Estimated by a model fitted to DFT

| compound | space group | system | method | remark | result |
|---|---|---|---|---|---|
| 2H-WSe2 | - | defect pair of Ti on the W site and Re on the W site | ML-estimated DFT-HSE06 | - | binding energy for Re_W⁺ + Ti_W²⁻ ⇌ (Re_W-Ti_W)⁻ (> 0 is attractive) 0.81 eV |
| ZrO2 | P4_2/nmc | migration of the Mo_Zr–v_Zr pair, tetragonal, charge state -2 | ML-DFT-r2SCAN | - | migration barrier 3.52 eV |
| SnO2 | P4_2/mnm | migration of the Ge_Sn–v_Sn pair, rutile, charge state -4 | estimated DFT-HSE06 | - | migration barrier 2.39 eV |
| wurtzite BeO | P6_3mc | defect pair of a Cl interstitial and Mg on the Be site | ML-DFT-HSE06 | - | binding energy for Mg_Be⁰ + Cl_i⁺ ⇌ (Mg_Be-Cl_i)⁺ (> 0 is attractive) 0.5 eV |
| rutile GeO2 | P4_2/mnm | defect pair of a Cl interstitial and In on the Ge site | ML-predicted DFT-HSE06 | - | binding energy for In_Ge⁰ + Cl_i²⁺ ⇌ (In_Ge-Cl_i)²⁺ (> 0 is attractive) 0.87 eV |
| HfZrO4 | Pc | defect pair of Si on the Hf site and Be on the Zr site, modeled as an ordered alloy | estimated DFT-HSE06 | - | binding energy for Be_Zr²⁻ + Si_Hf⁰ ⇌ (Be_Zr-Si_Hf)²⁻ (> 0 is attractive) 0.67 eV |
| 2H-MoS2 | - | defect pair of Mg on the Mo site and Cl on the S site | ML-DFT-HSE06 | - | binding energy for Cl_S⁰ + Mg_Mo²⁻ ⇌ (Cl_S-Mg_Mo)²⁻ (> 0 is attractive) 1.68 eV |
| 2H-AlN | - | defect pair of Li on the Al site and Cl on the N site | surrogate DFT-HSE06 | - | binding energy for Cl_N²⁺ + Li_Al²⁻ ⇌ (Cl_N-Li_Al)⁰ (> 0 is attractive) 3.23 eV |
| SiC | P6_3mc | migration of the Cd_C–v_C pair, 4H, charge state -4 | surrogate DFT-r2SCAN | - | migration barrier 4.2 eV |
| monoclinic HfO2 | - | defect pair of a Na interstitial and Ca on the Hf site | ML-estimated DFT-HSE06 | shallow levels aren't counted | (+/-) thermodynamic transition level above the valence band edge 0.96 eV |
| monoclinic Ga2O3 | - | defect pair of Sn on the Ga site and Na on the Ga site | ML-predicted DFT-HSE06 | - | binding energy for Na_Ga⁰ + Sn_Ga⁺ ⇌ (Na_Ga-Sn_Ga)⁺ (> 0 is attractive) 0.21 eV |
| quartz (SiO2) | P3_221 | defect pair of a Li interstitial and a C interstitial | ML-DFT-HSE06 | shallow levels aren't counted | (3+/2+) thermodynamic transition level above the valence band edge 1.07 eV |